Estimates, from a fitted model

# ML-estimated modulus of elasticity [GPa]; ML-estimated bulk modulus [GPa]; ML-estimated shear modulus [gigapascals]
Ho5Mg5Al12Fe4Si6 160 96 65
Ni2Bi2Se5 64 55 24.5
HgCP5H2 28 19.2 10.9
Na2NiB2O5 110 88 45.8
Er2Si2Ge2O11 200 165 76
Cd12P 50 52 17.5
Mg5Pt2 80 74 30.1
ZnIn0.75Hg2.25Co3 110 104 41.0
MnFeGe 150 102 55
Zr3GeC2 280 177 116
Fe13S126 23 13.7 8.7
Gd3GaC 110 73 46.1
Fe1.58Co0.42MnSi 300 210 114
Ti0.58Zr0.42B2 551 241 249
Os6P 430 359 167
CdHfNi2Sb2 120 102 47.5
Ca2Zr4Co8Si11 250 156 99
chromium diarsenide 200 121 83
K2LaO7 (P21/c) 42 41.2 16.3
Ti0.22Nb0.78C 500 289 210
PrHfZrVC4 (Fm-3m) 300 192 126
Co6.32Si0.76P0.04W0.88 260 225 98
Sn0.4Ge0.6 80 63 34.7
Ti6AlSiSe4 160 116 62
Ti0.96Nb0.04C (Fm-3m) 460 243 193
Ti2AlGe 170 116 68
Er2C2O7 140 124 54
Ce2Dy2CdNi4Ge6 130 101 48.1
NiCdSn 100 95 37.7
Lu2Yb2Ge6Rh2O21 150 141 58
Ni3.04Ga0.88Ta0.0352Y0.0448 200 177 73
Mn0.048Al0.752Co6.32W0.88 270 209 102